# Surrogate-model predictions for real and hypothetical materials (not calculations)

Calculations on I4/mcm Ir3Si(001) on P4/nmm LaOCl(001), fit 2 with ML-r2SCAN+rVV10 (remark: this method failed a lab check) yield a work of separation W_sep of 0.69 J m-2. With ML-HSE, we obtain for triclinic Sc₆Ta₃NiSe₃S₄ (No. 1) a predicted VBM–CBM gap of 0.00 eV. With ML-r2SCAN+rVV10, we obtain for hexagonal AlB₂ (0001) grown on tetragonal CoGa₃ (001) (remark: this method failed a lab check) a work of separation W_sep of 2.62 J m-2. Calculations on amorphous Sc54Si43Ti3 oxynitride with 6% N with ML-r²SCAN (remark: a learned potential made the glass) yield a formation energy of -3.19 eV/atom. Calculations on the interface of InAlAs (87.5% In) with GaPSb (75% Sb), coherently strained to (001)-oriented Al₀.₈₇₅Ga₀.₁₂₅Sb with ML-HSE06+SOC (remark: this method failed a lab check) yield a valence band discontinuity ΔE_v (positive if higher in In₀.₈₇₅Al₀.₁₂₅As) of -0.52 eV. Calculations on Y4MgMnIn6Ru4 (Cm) with ML-r²SCAN yield a ΔH_f of -0.40 eV/atom. Calculations on a (001)-oriented surface of monoclinic SnSb₃Se₆ (No. 11) with ML-r2SCAN+rVV10 yield a surface energy γ of 0.22 J m-2. With ML-r2SCAN on a learned potential's paths, we obtain for O migration by the interstitial mechanism in As6SbO4 (Cmcm) (path: the easiest) a migration barrier of 0.68 eV.